Q: What does ML-r2SCAN+rVV10 give for the (100) surface of Pm2TlTe [Cmcm]?
A: The workfunction is 3.37 eV.

Q: What does ML-r2SCAN give for the (115) surface of Ni8Cu3ZnGa2Ge5 [Amm2]?
A: The workfunction is 4.76 eV.

Task: estimate the ML-r2SCAN+rVV10 result for the (0001) surface of BiPd2As3 [P-3m1].
Answer: workfunction 4.36 eV

Task: estimate the ML-r2SCAN result for the (011) surface of Hf3NiN [Cmcm].
Answer: workfunction 3.75 eV

Task: estimate the ML-r2SCAN result for the (130) surface of TaPd2 [Cmcm].
Answer: workfunction 4.56 eV

Task: estimate the ML-r2SCAN result for the (001) surface of Zr6MnFe5 [Immm].
Answer: workfunction 3.91 eV

Q: What does ML-r2SCAN give for the (40-1) surface of Zr5O3 [P2_1]?
A: The workfunction is 3.21 eV.

Q: What does ML-r2SCAN give for the (10-12) surface of Zr2TiN [P6_3/mmc]?
A: The workfunction is 3.60 eV.

Task: estimate the ML-PBEsol result for the (110) surface of VW9Ni8 [P4/m].
Answer: workfunction 4.58 eV

Q: What does ML-r2SCAN give for the (331) surface of HfOsSb [F-43m]?
A: The workfunction is 4.00 eV.

Task: estimate the ML-r2SCAN result for the (0001) surface of Zr2Zn2I [P63/mmc].
Answer: workfunction 3.72 eV

Q: What does ML-r2SCAN give for the (10-12) surface of Ti2CrGa3 [P6_3/mmc]?
A: The workfunction is 4.17 eV.